These calculated values have been blurred a little, so none is exact.

The approximate PBE0 number for the pairing energy for (B_N–C_N)^+ formed from B_N^+ + C_N^0 (isolated defects minus complex) of a defect pair of a B-on-N antisite defect and substitutional C on the N site in h-boron nitride (remark: B_N(+1) may not be converged) is about 1.83 eV.
At the approximate r2SCAN+rVV10 with HSE06 band edges level, the conduction band offset of Ba5Ta4O15 with respect to LaP for Ba5Ta4O15(0001) [P-3m1]/LaP(100) [Fm-3m] is about 0.51 eV.
When the Au host with F solute at T = 600 K is treated with approximate DFT-r2SCAN, the E_seg,min is -0.3 eV.
The approximate r2SCAN with HSE06 band edges prediction for the Schottky barrier height for holes of an Al contact to InGaP2(110) (remark: this method failed a lab check: a barrier's change between two contacts on one III–V crystal; this method failed a lab check: a barrier's change between two nitrides or other such compounds on Si or Ge) is about 1.41 eV.
With exchange and correlation described by approximate DFT-HSE06, the acceptor ionization energy (0/-) for a defect pair of substitutional Y on the Hf site and the F interstitial in baddeleyite-type hafnium oxide (remark: Y_Hf–F_i(0) can rearrange into a lower defect; the host may rearrange around Y_Hf–F_i(0); the host may rearrange around Y_Hf–F_i(-1); Y_Hf–F_i can rearrange into a lower defect) is about 0.70 eV.
As for a defect pair of an In substitutional and an In substitutional in silicon-I, the pairing energy for neutral defects (isolated defects minus complex) with approximate DFT-HSE06 comes out at 1.4 eV.
For a defect pair of substitutional Ga on the Si site and the O interstitial in 4H-silicon carbide, we find the approximate DFT-HSE06 metastable charge-state transition level (2-/3-) under the CBM to be about 0.8 eV.
The approximate DFT-r2SCAN upper bound to the energy barrier for migration in three dimensions for Br hopping between interstitial positions in ZrSiO4 (zirconium silicate) (I4_1/amd, zircon-type, charge state -1) (remark: In r2SCAN a form with the displaced host atom further from the guest, or the host further rearranged, lies up to 1.1 eV below the lowest compact form) is 1.65 eV.
Based on approximate DFT-HSE06, the impurity segregation energy (interface minus bulk InP) for Te_As or Te_P at the In0.5Ga0.5As/InP(001) interface (sheet concentration of 1.43×10¹⁴ atoms/cm²) is estimated at about -0.12 eV.
The short answer is that the approximate DFT-HSE06 pairing energy for neutral defects (isolated defects minus complex) for Ga on Zn's site next to a vacancy of Zn in InGaZnO4 (P2/m, an ordered alloy) (remark: the host may rearrange around v_Zn(0)) is 2.20 eV.
The pairing energy for Fermi level at the host's own trapped hole's level (isolated defects minus complex) obtained with approximate DFT-HSE06 for a defect pair of substitutional Sn on the Hf site and an O self-interstitial in monoclinic hafnium oxide is 0.1 eV.
The conduction band offset of MnTiO3 with respect to BaAgP for R-3 MnTiO3(0001) on P63/mmc BaAgP(0001), according to approximate r2SCAN+rVV10 with HSE06 band edges, is about 0.0 eV.
Using approximate DFT-r2SCAN, we find that the interface segregation energy E_seg with respect to bulk Si for Si0.5Ge0.5 on (111) Si with S substitution for either Ge or Si at the interface (sheet concentration of 0.65×10¹⁴ atoms/cm²) (remark: the alloy is an ordered stand-in) is about -0.1 eV.
Property: pairing energy for neutral defects (isolated defects minus complex); system: a defect pair of a C substitutional and a Sn substitutional in diamond-cubic germanium (Fd-3m); approximate DFT-HSE06 value: -0.34 eV.
According to approximate r2SCAN+rVV10 with HSE06 band edges, the valence band offset of Sb2Te2Se with respect to CdCl2 for 1L-CdCl2/1L-Sb2Te2Se (remark: this method failed a lab check: barrier for holes) equals about 3.63 eV.
The approximate DFT-HSE06 data give the site energy when replacing gallium in the interior of GaAs, with the main interface site taken as zero for Ge in place of Al or Ga at the interface of Al0.25Ga0.75As on GaAs(001) (1.56×10¹⁴ per cm²) as about 0.02 eV.
Result for CaF2(111) [Fm-3m]/Na4OI2(001) [I4/mmm], approximate r2SCAN+rVV10 with HSE06 band edges level, valence band offset of CaF2 with respect to Na4OI2: about -5.27 eV.
At the approximate DFT-HSE06 level, the energy with respect to the main interfacial site when substituting for gallium in the fourth atomic layer of In0.5Ga0.5P for Cd in place of Al, Ga or In at the interface of In0.5Al0.5P on In0.5Ga0.5P(001) (1.55×10¹⁴ per cm²) is 0.04 eV.
